Predictions of a model fitted to DFT for materials that may not exist (not calculations)

We ran ML-r2SCAN+rVV10 with HSE06 band edges on I4/mmm CsAuCl3(001) on F-43m BAs(110) and found that its electron barrier from BAs into CsAuCl3 is -0.9 eV. We ran ML-r2SCAN+rVV10 with HSE06 band edges on Pm-3m Ca3SnO(110) on I4/mmm Na2HgO2(001) and found that its electron barrier from Na2HgO2 into Ca3SnO is 0.4 eV. When MgAl2O4 (110) (Fd-3m) on top of AlP (110) (F-43m) is calculated with ML-r2SCAN+rVV10 with HSE06 band edges, the electron barrier from AlP into MgAl2O4 is 1.8 eV. We ran ML-r2SCAN+rVV10 with HSE06 band edges on FeS2 (100) (Pa-3) on top of Si3N4 (10-10) (P31c) and found that its electron barrier from Si3N4 into FeS2 is -4.0 eV. We ran ML-r2SCAN+rVV10 with HSE06 band edges on NaScO2 (10-14) (R-3m) on top of MgSiAs2 (100) (I-42d), lattice match 2 and found that its electron barrier from MgSiAs2 into NaScO2 is 1.4 eV. When ZnWO4 (010) (P2/c) on top of Mg3Sb2 (10-11) (P-3m1) is calculated with ML-r2SCAN+rVV10 with HSE06 band edges, the electron barrier from Mg3Sb2 into ZnWO4 is -0.3 eV. When Ba3V2O8 (0001) (R-3m) on top of CdS (10-10) (P63mc) is calculated with ML-r2SCAN+rVV10 with HSE06 band edges, the electron barrier from CdS into Ba3V2O8 is 2.2 eV. When KErS2 (0001) (R-3m) on top of Sb2Se3 (100) (Pnma) is calculated with ML-r2SCAN+rVV10 with HSE06 band edges (remark: 4f levels left out), the electron barrier from Sb2Se3 into KErS2 is 2.9 eV. When GdTaO4 (010) (P2/c) on top of WSe2 (0001) (P63/mmc) is calculated with ML-r2SCAN+rVV10 with HSE06 band edges (remark: 4f levels left out), the electron barrier from WSe2 into GdTaO4 is 0.8 eV. When P63mc GaN(11-20) on P63/mmc InSe(0001) is calculated with ML-r2SCAN+rVV10 with HSE06 band edges, the electron barrier from InSe into GaN is 1.6 eV. When Zn2V2O7 (110) (C2/m) on top of Ba3V2O8 (0001) (R-3m) is calculated with ML-r2SCAN+rVV10 with HSE06 band edges, the electron barrier from Ba3V2O8 into Zn2V2O7 is -3.1 eV. When ScAlN2 (100) (Pmc21) [wurtzite (11-20)] on top of CaF2 (110) (Fm-3m) is calculated with ML-r2SCAN+rVV10 with HSE06 band edges, the electron barrier from CaF2 into ScAlN2 is -0.2 eV. We ran ML-r2SCAN+rVV10 with HSE06 band edges on Zr3GeO8 (101) (I-42m) on top of SiC (111)B (F-43m) and found that its electron barrier from SiC into Zr3GeO8 is 0.8 eV. When KNdTe2 (10-14) (R-3m) on top of CaCN2 (01-12) (R-3m) is calculated with ML-r2SCAN+rVV10 with HSE06 band edges (remark: 4f levels left out), the electron barrier from CaCN2 into KNdTe2 is -1.8 eV. We ran ML-r2SCAN+rVV10 with HSE06 band edges on SrCl2 (111) (Fm-3m) on top of Si (110) (Fd-3m), lattice match 3 and found that its electron barrier from Si into SrCl2 is 2.1 eV. When MgAl2O4 (110) (Fd-3m) on top of Ca4As2O (001) (I4/mmm) is calculated with ML-r2SCAN+rVV10 with HSE06 band edges, the electron barrier from Ca4As2O into MgAl2O4 is 1.4 eV.